Machine-learning estimates, not calculations

We ran ML-predicted r²SCAN+rVV10 on the BaZnOS(010)/RbLuS2(10-14) interface and found that its work of separation is 0.47 J/m².
When Cmc21 Ag2GeS3(110) on F-43m InSb(100) is calculated with ML-predicted r²SCAN+rVV10, the work of separation is 0.96 J/m².
When the Ir2Si(100)/CoPt(100) interface is calculated with ML-predicted r²SCAN+rVV10, the work of separation is 4.75 J/m².
We ran ML-predicted r²SCAN+rVV10 on the BaAgSb(10-12)/InSb(110) interface and found that its work of separation is 0.93 J/m².
We ran ML-predicted r²SCAN+rVV10 on Pm-3m TbMg(100) on F-43m SiC(100) (remark: this method failed a lab check: work of separation) and found that its work of separation is 4.35 J/m².
We ran ML-predicted r²SCAN+rVV10 on the V3Sn(110)/InAs(110) interface (remark: this method failed a lab check: work of separation) and found that its work of separation is 3.27 J/m².
When the BaPd(010)/ZnO2H2(010) interface is calculated with ML-predicted r²SCAN+rVV10 (remark: this method failed a lab check: work of separation), the work of separation is 1.47 J/m².
When the WC(11-20)/SbI3(0001) interface is calculated with ML-predicted r²SCAN+rVV10 (remark: this method failed a lab check: work of separation), the work of separation is 1.11 J/m².
We ran ML-predicted r²SCAN+rVV10 on the NbRu(110)/MoP(10-10) interface and found that its work of separation is 4.22 J/m².
We ran ML-predicted r²SCAN+rVV10 on the YRh2(111)/Ti2AlC(0001) interface and found that its work of separation is 3.79 J/m².
When the CaSb2O6(11-20)/BeSiN2(010) interface is calculated with ML-predicted r²SCAN+rVV10, the work of separation is 3.18 J/m².
When the NbTe4(100)/Nb(110) interface is calculated with ML-predicted r²SCAN+rVV10, the work of separation is 1.99 J/m².
We ran ML-predicted r²SCAN+rVV10 on the CrB4(101)/TiO2(112) (I4_1/amd) interface (remark: this method failed a lab check: work of separation) and found that its work of separation is 1.99 J/m².
We ran ML-predicted r²SCAN+rVV10 on the Ti3AlC2(0001)/NiAl(111) interface and found that its work of separation is 4.29 J/m².
When P63/mmc Ti2GaN(10-10) on F-43m InAs(110) is calculated with ML-predicted r²SCAN+rVV10 (remark: this method failed a lab check: work of separation), the work of separation is 1.02 J/m².
When the NbB(001)/Hf2Ge(101) interface is calculated with ML-predicted r²SCAN+rVV10, the work of separation is 4.12 J/m².